Rough figures, taken from calculations and perturbed at random

We ran approximate HSE06 on Mg_Hf-S_O in monoclinic hafnium oxide in P2₁/c, No. 14 (remark: Mg_Hf–S_O(+6) may not be converged; the host may rearrange around Mg_Hf(+2); S_O(+8) may not be converged) and found that its binding energy of the complex for Fermi level at the host's own trapped hole's level (positive means attraction) is 2.26 eV.